Estimated by a model fitted to DFT

ML-predicted HSE06 predicts that the Bi_C-F_i pair in 4H-SiC has a pair binding energy at total charge 0 of 1.17 eV.